Estimates, from a fitted model

# ML-estimated volume modulus [gigapascals]; ML-estimated thermal conductivity [W/(m K)]
LuInPd2 | 118 31.7
NiPb2O5 | 144 3.81
AsF0.1FeLaO0.9 | 88 3.07
GeRuCoMn | 206 8.1
Sc2CdO4 | 171 7.2
EuSnAs | 39.4 7.1
Ni0.98Sb0.02 (Fm-3m) | 184 110
Ti2GaO | 165 16.5